# Predictions of a model fitted to DFT for possibly hypothetical materials (not first-principles results)

monoclinic Ca2MgAg2Sc3 (Cm) / ML-r²SCAN / Poisson's ratio ν 0.310
Hf4AgIn3 (Pmm2) / ML-r²SCAN / Poisson's ratio ν 0.319
tetragonal NbV3Tc3W2 (I4mm) / ML-r²SCAN / Poisson's ratio ν 0.305
tetragonal CaPt8 (I4/mmm) / ML-r²SCAN / Poisson's ratio ν 0.344